crystal; method; remark; Young modulus [GPa]
ZnTeAlHfOx glass (Zn:Te:Al:Hf = 37:29:19:15); ML-r2SCAN+rVV10; a learned potential made the glass; 82
Al-Zr-Sc-O-N glass (cation ratio Al:Zr:Sc = 53:36:11, N/(N+O) = 0.23); ML-r2SCAN+rVV10; a learned potential made the glass; 152
non-crystalline La–Fe–Nb (49 at.% La, 35 at.% Fe and 16 at.% Nb); ML-r2SCAN meta-GGA; "a learned potential made the glass; the modulus is about 15% above a fully relaxed glass's"; 36.1
Hf-Al-O-N glass (cation ratio Hf:Al = 70:30, N/(N+O) = 0.44); ML-r2SCAN+rVV10; a learned potential made the glass; 167
tantalum indium oxide glass (In/(Ta+In) = 0.17); ML-r2SCAN+rVV10; a learned potential made the glass; 93
TiCaSiOx glass (Ti:Ca:Si = 44:36:20); ML-r2SCAN+rVV10; a learned potential made the glass; 86
Ge–Sb–Te–Se glass (13 at.% Ge, 21 at.% Sb, 61 at.% Te and 5 at.% Se); ML-r2SCAN+rVV10; a learned potential made the glass; 21.0
SnInWOx glass (Sn:In:W = 50:32:18); ML-r2SCAN+rVV10; a learned potential made the glass; 103
amorphous In59Sr31Sn10 oxide; ML-r2SCAN+rVV10; a learned potential made the glass; 84
AlSiHfOx glass (Al:Si:Hf = 73:15:12); ML-r2SCAN+rVV10; a learned potential made the glass; 142
hafnium indium oxide glass (In/(Hf+In) = 0.16); ML-r2SCAN+rVV10; a learned potential made the glass; 143
GeTiNbOx glass (Ge:Ti:Nb = 66:29:5); ML-r2SCAN+rVV10; a learned potential made the glass; 56
boron magnesium silicon oxide glass (Mg/(B+Mg+Si) = 0.14, Si/(B+Mg+Si) = 0.09); ML-r2SCAN+rVV10; a learned potential made the glass; 42.4
amorphous Si42Ti26Lu20Hf12 oxide; ML-r2SCAN+rVV10; a learned potential made the glass; 91
amorphous Si53Hf47 oxynitride with 47% N; ML-r2SCAN+rVV10; a learned potential made the glass; 149
Si-Ca-B-Al-O-N glass (cation ratio Si:Ca:B:Al = 43:27:19:11, N/(N+O) = 0.32); ML-r2SCAN+rVV10; a learned potential made the glass; 93
InZnHfSnOx glass (In:Zn:Hf:Sn = 37:27:20:16); ML-r2SCAN+rVV10; a learned potential made the glass; 115
YSiAlHfOx glass (Y:Si:Al:Hf = 58:19:12:11); ML-r2SCAN+rVV10; a learned potential made the glass; 112
BaAlBSrOx glass (Ba:Al:B:Sr = 39:29:19:13); ML-r2SCAN+rVV10; a learned potential made the glass; 50.7
WZnSiSnOx glass (W:Zn:Si:Sn = 33:31:27:9); ML-r2SCAN+rVV10; a learned potential made the glass; 55
amorphous Zr15Sb7Se78; ML-r2SCAN+rVV10; a learned potential made the glass; 20.8
silicon tellurium bismuth oxide glass (Te/(Si+Te+Bi) = 0.13, Bi/(Si+Te+Bi) = 0.09); ML-r2SCAN+rVV10; a learned potential made the glass; 57
BAlHfOx glass (B:Al:Hf = 45:32:23); ML-r2SCAN+rVV10; a learned potential made the glass; 98
HfTiYOx glass (Hf:Ti:Y = 43:35:22); ML-r2SCAN+rVV10; a learned potential made the glass; 132